ZnTi2GeO6 (R3) by ML-r2SCAN+U → phonon free energy F_ph(200 K) 52.3 meV/atom
monoclinic ordered Cs0.5Na0.5YMo2O8 (P2_1/c, monoclinic) by ML-r²SCAN → phonon free energy F_ph(200 K) 52.0 meV/atom
tetragonal thallium monosulfide (I4/mcm, tetragonal) by ML-r2SCAN+rVV10 → phonon free energy F_ph(200 K) -19.0 meV/atom
SiSn2 (I4/mmm) by ML-r²SCAN → phonon free energy F_ph(200 K) -1.3 meV/atom
cubic GeNi2Zn3 (Fd-3m, cubic) by ML-r²SCAN → phonon free energy F_ph(200 K) 5.2 meV/atom
cubic AsIrS (P2_13, cubic) by ML-r²SCAN → phonon free energy F_ph(200 K) 33.2 meV/atom
triclinic Cu4O10Sr (P-1, triclinic) by ML-r2SCAN+U → phonon free energy F_ph(200 K) 57.0 meV/atom
cubic ClGa3K4O12Si3 (P-43n, cubic) by ML-r²SCAN → phonon free energy F_ph(200 K) 59.7 meV/atom
cubic BGa3H4O12Rb4Si3 (P-43n, cubic) by ML-r²SCAN → phonon free energy F_ph(200 K) 87.2 meV/atom
orthorhombic Bi2MgS4 (Pnma, orthorhombic) by ML-r²SCAN → phonon free energy F_ph(200 K) 4.7 meV/atom
tetragonal Cd2IrNaO4 (I-42m, tetragonal) by ML-r²SCAN → phonon free energy F_ph(200 K) 34.7 meV/atom
hexagonal As2O6Sr (P6_3/mcm, hexagonal) by ML-r²SCAN → phonon free energy F_ph(200 K) 70.4 meV/atom
monoclinic GeNd2O5 (C2/c, monoclinic) by ML-r²SCAN → phonon free energy F_ph(200 K) 48.5 meV/atom
monoclinic MnO13Si3Sn2Sr3 (P2/c, monoclinic) by ML-r2SCAN+U → phonon free energy F_ph(200 K) 61.9 meV/atom
monoclinic Cs2Se3Th (C2/m, monoclinic) by ML-r2SCAN+rVV10 → phonon free energy F_ph(200 K) -24.7 meV/atom
tetragonal Hg2Se4Sn (I-4, tetragonal) by ML-r2SCAN+rVV10 → phonon free energy F_ph(200 K) -18.9 meV/atom